ML-DFT (r2SCAN) gives rhombohedral BaGa2As2O7 (R32, no. 155) an elastic constant (C33) of 89 GPa.
ML-DFT (r2SCAN) gives rhombohedral Y3Au2Al7 (R-3m, no. 166) an elastic constant (C33) of 192 GPa.